Predictions of a model fitted to DFT for possibly hypothetical materials (not first-principles results)

With ML-r²SCAN, we obtain for Ga5AgO8 (P6/mmm) (calculated at 300 K) a 50% thermal conductivity accumulation frequency of 117 cm⁻¹.
Calculations on a-In8S18Si74 with ML-r2SCAN+rVV10 (remark: a learned potential made the glass) yield an average bond length d_avg of 2.411 angstrom.